- ScInGe in Cmcm: ML-r²SCAN single-crystal elastic constant C66 43.4 GPa
- MnBiBa4 in C2/m: ML-r2SCAN+rVV10 single-crystal elastic constant C66 7.7 GPa
- Ca2RhHfO6 in P21/c: ML-r²SCAN single-crystal elastic constant C66 105.4 GPa
- NiZn9Al3 in C2/m: ML-r²SCAN single-crystal elastic constant C66 47.6 GPa
- Sc5Al12Zn18Ag10 in P1: ML-r²SCAN single-crystal elastic constant C66 47.5 GPa
- Y5AgAu4 in P4/mmm: ML-r²SCAN single-crystal elastic constant C66 35.6 GPa
- Pd2CuGa4 in C2/m: ML-r²SCAN single-crystal elastic constant C66 48.8 GPa
- K2UO4 in Pbam: ML-r²SCAN single-crystal elastic constant C66 22.2 GPa
- HfV5Ir2 in P-4m2: ML-r²SCAN single-crystal elastic constant C66 95.0 GPa
- K3ScCr2S6 in Pccm: ML-r²SCAN single-crystal elastic constant C66 35.1 GPa
- AgB4O6I in C2: ML-r²SCAN single-crystal elastic constant C66 50.2 GPa
- Cr2PtAu9 in P4/mmm: ML-r²SCAN single-crystal elastic constant C66 37.6 GPa